| Compound | Space group | Method | Result |
|---|---|---|---|
| Nb2VPSe5O5 | P1 | ML-HSE06 | optical permittivity ε_opt 6.3 |
| H4P2Sr3 | Pna2_1, #33 | ML-r2SCAN and r2SCAN+rVV10 | optical permittivity ε_opt 5.3 |
| O16P3Sr6V | C2/c, #15 | ML-HSE06 | optical permittivity ε_opt 2.9 |
| potassium ditungstate | P-1, #2 | ML-HSE06 | optical permittivity ε_opt 3.1 |
| Al2SrTe4 | R-3m, #166 | ML-r2SCAN and r2SCAN+rVV10 | optical permittivity ε_opt 6.4 |
| AgAl2CuSe4 | I-4, #82 | ML-HSE06 | optical permittivity ε_opt 6.0 |
| KBa(BH4)3 | Pna21 | ML-r²SCAN | optical permittivity ε_opt 2.4 |
| B2BaSe6 | Cmce, #64 | ML-r2SCAN and PBEsol+U | optical permittivity ε_opt 6.2 |
| Cs2ZrF6 | P-3m1 | ML-r2SCAN0 | optical permittivity ε_opt 2.1 |
| SrCaW2O8 | I-4m2 | ML-r²SCAN | optical permittivity ε_opt 3.0 |
| C9H13Cl3N2O | P-1, #2 | ML-r²SCAN | optical permittivity ε_opt 2.8 |
| AlKTe4Zn2 | I-42m, #121 | ML-r²SCAN | ion-clamped dielectric constant (r²SCAN) 6.7 |
| BrCs2HO | P2_1/m, #11 | ML-r²SCAN | optical permittivity ε_opt 2.6 |
| Al6GaN7 | P6_3, #173 | ML-r²SCAN | optical permittivity ε_opt 4.4 |
| KFe4HC13O13 | Cc | ML-HSE06 | optical permittivity ε_opt 3.0 |
| O2Pb2SrTe | P-3m1, #164 | ML-r²SCAN | ion-clamped dielectric constant (r²SCAN) 8 |
| CsHoTe2 | R-3m | ML-HSE06 | optical permittivity ε_opt 5.7 |
| N4SrWZn2 | Pmn2_1, #31 | ML-r²SCAN | optical permittivity ε_opt 5.9 |
| ordered YGaSi0.6Ge0.4O6 | P2/c, #13 | ML-r2SCAN+U and HSE06 | optical permittivity ε_opt 3.2 |
| F6MgO6Rb4W2 | R-3m, #166 | ML-HSE06 | optical permittivity ε_opt 2.5 |
| NaLi3(NH2)4 | I-4 | ML-r²SCAN | ion-clamped dielectric constant (r²SCAN) 2.5 |
| GeNiP8Si4Zn2 | P-42_1m, #113 | ML-r²SCAN | optical permittivity ε_opt 14 |
| Po3Te2O10 | R3 | ML-r²SCAN | optical permittivity ε_opt 5.3 |
| Cs2O5V2 | C2/m, #12 | ML-r2SCAN+U and PBEsol+U | optical permittivity ε_opt 3.9 |
| BaF8IrLi2 | P2/m, #10 | ML-r2SCAN and HSE06 | optical permittivity ε_opt 2.3 |
| ordered Na1.5K1.5BaO3F3 | R-3, #148 | ML-r²SCAN | ion-clamped dielectric constant (r²SCAN) 2.2 |
| ordered Hf0.25Zr0.75SnO3 | Cm, #8 | ML-HSE06, on the structure from r2SCANh | electronic contribution to the relative permittivity at the HSE06 level 5.1 |
| Cl6LuNa3 | P2_1/c, #14 | ML-r²SCAN | ion-clamped dielectric constant (r²SCAN) 2.7 |
| FeGaNi3O8Tc | R3m, #160 | ML-PBEsol+U | optical permittivity ε_opt 6.5 |
| Na6S4Zn | P6_3mc, #186 | ML-r²SCAN | ion-clamped dielectric constant (r²SCAN) 3.6 |
| iron vanadate | Pnma, #62 | ML-HSE06 | optical permittivity ε_opt 4.8 |
| NaO6RuSr3 | R-3c, #167 | ML-r2SCAN and HSE06 | optical permittivity ε_opt 4.2 |